Estimates for ideal, clean interfaces

According to surrogate r2SCAN+rVV10, V2GaC (10-10) [P6_3/mmc] on top of SrMg (110) [Pm-3m] has a work per unit area to separate the interface into two free surfaces of 1.45 J/m^2.
According to surrogate r2SCAN+rVV10, Cu3Au (100) [Pm-3m] on top of Ta2AlC (0001) [P6_3/mmc] has a work per unit area to separate the interface into two free surfaces of 4.85 J/m^2.
According to surrogate r2SCAN+rVV10, Cd (0001) on WSi2 (110) (remark: this method has passed no lab check, and failed one on pairs that react) has a reversible work per unit area to separate the interface into two free surfaces of 1.54 J/m^2.
According to surrogate r2SCAN+rVV10, Pt (111) [Fm-3m] on top of Cu3Au (110) [Pm-3m] has a work per unit area to separate the interface into two free surfaces of 3.54 J/m^2.
At the surrogate r2SCAN+rVV10 level, Ti3AlC2 (0001) [P6_3/mmc] on top of Ag (111) [Fm-3m] shows a work per unit area to separate the interface into two free surfaces of 3.3 J/m^2.
According to surrogate r2SCAN+rVV10, In (101) [I4/mmm] on top of RuGa2 (111) [Fddd] (remark: this method failed a lab check: work of separation) has a work per unit area to separate the interface into two free surfaces of 1.57 J/m^2.
According to surrogate r2SCAN+rVV10, RuAl (100) [Pm-3m] on top of ThRh3 (111) [Pm-3m] has a work per unit area to separate the interface into two free surfaces of 4.4 J/m^2.
At the surrogate r2SCAN+rVV10 level, Ta2O5 (100) [C2/c] on top of Ga2O3 (01-12) [R-3c] shows a work per unit area to separate the interface into two free surfaces of 2.76 J/m^2.
According to surrogate r2SCAN+rVV10, Pnma SrCaGe(001) on P3121 AlPO4(0001) has a work per unit area to separate the interface into two free surfaces of 2.19 J/m^2.
At the surrogate r2SCAN+rVV10 level, YPd3 (110) [Pm-3m] on top of ScSb (100) [Fm-3m] shows a work per unit area to separate the interface into two free surfaces of 2.56 J/m^2.
At the surrogate r2SCAN+rVV10 level, CuPd(110) on Y2SiO5(−111) (X2 oxyorthosilicate structure) (remark: this method failed a lab check: a work of adhesion's change between two substrates) shows a reversible work per unit area to separate the interface into two free surfaces of 1.12 J/m^2.
According to surrogate r2SCAN+rVV10, Cmcm YSi(111) on R-3c GaBO3(10-11) (remark: this method failed a lab check: work of separation) has a work per unit area to separate the interface into two free surfaces of 1.65 J/m^2.
According to surrogate r2SCAN+rVV10, Ru (0001) [P6_3/mmc] on top of VRh3 (110) [Pm-3m] has a work per unit area to separate the interface into two free surfaces of 4.82 J/m^2.
According to surrogate r2SCAN+rVV10, LaRh2 (100) [Fd-3m] on top of MgO2H2 (0001) [P-3m1] (remark: this method failed a lab check: work of separation) has a work per unit area to separate the interface into two free surfaces of 1.13 J/m^2.
According to surrogate r2SCAN+rVV10, ZnS (100) [F-43m] on top of AlInAs2 (001) [P-4m2] [zincblende (100)] has a work per unit area to separate the interface into two free surfaces of 0.79 J/m^2.
According to surrogate r2SCAN+rVV10, BaMoO3 (100) [Pm-3m] on top of HoTl (100) [Pm-3m] has a work per unit area to separate the interface into two free surfaces of 3.45 J/m^2.
According to surrogate r2SCAN+rVV10, HfGe2 (021) [Cmcm] on top of SrTiO3 (110) [Pm-3m] (remark: this method failed a lab check: work of separation) has a work per unit area to separate the interface into two free surfaces of 1.18 J/m^2.
At the surrogate r2SCAN+rVV10 level, NiGe (101) [Pnma] on top of Bi (0001) [R-3m] shows a work per unit area to separate the interface into two free surfaces of 1.08 J/m^2.
According to surrogate r2SCAN+rVV10, Y2C (0001) [R-3m] on top of Lu (10-11) [P6_3/mmc] has a work per unit area to separate the interface into two free surfaces of 2.09 J/m^2.
At the surrogate r2SCAN+rVV10 level, Al(001) on V-ended VB2(0001) (aluminium diboride structure) (remark: this method has passed no lab check, and failed one on pairs that react) shows a reversible work per unit area to separate the interface into two free surfaces of 4.35 J/m^2.
According to surrogate r2SCAN+rVV10, Pb(111) on In2O3(0001) (corundum structure) (remark: this method failed a lab check: a work of adhesion's change between two substrates) has a reversible work per unit area to separate the interface into two free surfaces of 0.96 J/m^2.
At the surrogate r2SCAN+rVV10 level, Ag (100) [Fm-3m] on top of ZrH2 (101) [I4/mmm] shows a work per unit area to separate the interface into two free surfaces of 1.94 J/m^2.
At the surrogate r2SCAN+rVV10 level, Pm-3m AuZn(110) on R3m NiS(02-21) shows a work per unit area to separate the interface into two free surfaces of 1.51 J/m^2.
At the surrogate r2SCAN+rVV10 level, Pnma BaI2(001) on P-3m1 Nd2O2Se(0001) shows a work per unit area to separate the interface into two free surfaces of 0.43 J/m^2.
At the surrogate r2SCAN+rVV10 level, NiSi (111) [Pnma] on top of LaMg2 (100) [Fd-3m] shows a work per unit area to separate the interface into two free surfaces of 2.75 J/m^2.
According to surrogate r2SCAN+rVV10, Re (0001) [P6_3/mmc] on top of PtAl (110) [P2_13] has a work per unit area to separate the interface into two free surfaces of 3.61 J/m^2.
According to surrogate r2SCAN+rVV10, BaCeO3 (010) [Pnma] on top of MgO (100) [Fm-3m] has a work per unit area to separate the interface into two free surfaces of 0.68 J/m^2.
According to surrogate r2SCAN+rVV10, YB12 (110) [Fm-3m] on top of Cr (110) [Im-3m] has a work per unit area to separate the interface into two free surfaces of 5.4 J/m^2.
According to surrogate r2SCAN+rVV10, GeSb2Te4 (0001) [R-3m] on top of Sc2S3 (001) [Fddd] has a work per unit area to separate the interface into two free surfaces of 0.39 J/m^2.
According to surrogate r2SCAN+rVV10, Cu3VSe4 (100) [P-43m] on top of NdN (100) [Fm-3m] has a work per unit area to separate the interface into two free surfaces of 1.23 J/m^2.
At the surrogate r2SCAN+rVV10 level, CaMg2N2 (10-11) [P-3m1] on top of Sr2Ta2O7 (010) [Cmcm] shows a work per unit area to separate the interface into two free surfaces of 0.78 J/m^2.
At the surrogate r2SCAN+rVV10 level, P4/mbm Mo3B2(110) on Cmcm HfSi2(001) shows a work per unit area to separate the interface into two free surfaces of 4.43 J/m^2.